# Machine-learning estimates

1. a-Al0.76Zr0.15Si0.09O1.62: ML-r2SCAN+rVV10 (remark: a learned potential made the glass) elastic modulus 145 GPa